Calculated results with some random noise added

Formula	Space group	System	Theory	Remark	Result
C	Fd-3m	migration of interstitial Au, diamond-cubic, charge -1	approximate HSE06	-	activation energy for migration (in all three dimensions) 7.3 eV
HfO2	-	Mn interstitial, q = +3, monoclinic, unpaired electrons: 4	approximate r2SCAN	-	energy barrier for diffusion (excluding formation) (within the (1 0 0) plane) 2.59 eV
silicon	-	As_Si with a neighbouring V_Si, q = -1, unpaired electrons: 2	approximate r2SCAN	If the spin changes on the way, to 0 unpaired electrons, the barrier in r2SCAN could be as low as 1.15 eV; If the spin changes on the way, to 0 unpaired electrons, the barrier in HSE06 could be as low as 1.19 eV	migration barrier (in all three dimensions) 1.35 eV
AlAs	F-43m	interstitial sulfur diffusion, zinc-blende, charge 0	approximate r2SCAN	-	energy barrier for diffusion (excluding formation) (in all three dimensions) 0.9 eV